YZr2VO8 [I-42m, No. 121] by ML-r2SCAN => average electron effective mass 2.1 m_e
CsPbYBr6 [P312, No. 149] by ML-r2SCAN+rVV10 => average electron effective mass 2.6 m_e